Output of a DFT surrogate for known or invented materials (not calculations)

Cu2C3Sn2 (P4/mnc, #128) by ML-DFT (r2SCAN) => estimated VBM–CBM gap 0.00 eV
scandium carbide Sc4C3 (I-43d, #220), Sc self-interstitial by ML-r²SCAN with HSE06 band edges (remark: further charges may be stable) => (0/+1) defect level above the top of the valence band 0.88 eV
junction between InP and GaPSb (93.75% Sb) on InSb(001) by ML-HSE06 + spin-orbit coupling (remark: this method failed a lab check) => hole barrier from InP into GaP0.0625Sb0.9375 -0.60 eV
Y8ThSi9 (P-31m) by ML-DFT (r2SCAN) => compression modulus 89 GPa
junction between ZnMgSe (75% Zn) and In0.1875Ga0.8125P0.5Sb0.5 on ZnSe(001) by ML-HSE06 + spin-orbit coupling (remark: this method failed a lab check) => electron barrier from Zn0.75Mg0.25Se into In0.1875Ga0.8125P0.5Sb0.5 0.09 eV
BaGdAgS3 (Cmcm) by ML-r²SCAN+rVV10 => estimated VBM–CBM gap 1.97 eV
HfNb4Zn2B (R-3m), (0001) surface by ML-RPBE => adsorption energy of atomic nitrogen at the GGA-RPBE level -2.33 eV
Ni4AlAs3 (P212121) by ML-DFT (r2SCAN) => compression modulus 144 GPa
CuAu(101) on top of AlF3(11−20) by ML-r²SCAN+rVV10 (remark: this method failed a lab check) => interfacial work of separation 0.29 J/m^2
ZrAg intermetallic (P4/mmm, #123), (102) slab by ML-DFT (r2SCAN) => E_vac − EF 3.91 eV
Rh(111) on top of ZnTiO3(10−14) by ML-r²SCAN+rVV10 with HSE06 band edges => φBn 1.75 eV
solid solution of chromium in silver at a temperature of 700 K by ML-DFT (r2SCAN) => Gibbs free energy of grain boundary segregation -0.03 eV
SnO (Pnma), (011) surface, from the bulk band edges by ML-r²SCAN+rVV10 => ionization potential (IP) 5.01 eV
HfTiCN (P4/nmm, #129) by ML-DFT (r2SCAN) => estimated VBM–CBM gap 0.00 eV
NiO(100) [Fm-3m] grown on Pr2O3(100) [Ia-3] by ML-r²SCAN+rVV10 with HSE06 band edges (remark: 4f levels left out) => hole barrier from NiO into Pr2O3 0.56 eV
lithium tin mercury telluride Li2SnHgTe4 (I-4m2, #119) by ML-r²SCAN+rVV10 => compression modulus 29.1 GPa
BiSbSe3 (P21/m) by ML-r²SCAN+rVV10 => elastic shear modulus 14.2 GPa
TiSe on Ge(001) by ML-r²SCAN with HSE06 band edges (remark: this method failed a lab check) => φBn 0.67 eV
Ni, dilute Ti impurity by ML-DFT (r2SCAN) => enthalpy of dissolution of the solute from its elemental form -1.45 eV
amorphous Si0.5Ti0.29B0.21Ox by ML-DFT (r2SCAN) (remark: a learned potential made the glass) => dielectric constant κ (static) 6.20
iron palladium telluride Fe2Pd8Te (C2/m, #12), (001) slab by ML-r²SCAN+rVV10 => E_vac − EF 4.72 eV
LuRh2 intermetallic (Fd-3m, #227), (311) slab by ML-DFT (r2SCAN) => γ_surf 2.02 J/m^2
Cs3I2BrO6 (C2, #5) by ML-DFT (r2SCAN) => electron band mass 1.45 m0
samarium aluminum telluride SmAlTe3 (Pm-3m, #221) by ML-DFT (r2SCAN) (remark: without LO-TO splitting) => highest-frequency Γ mode without LO–TO splitting 255 cm-1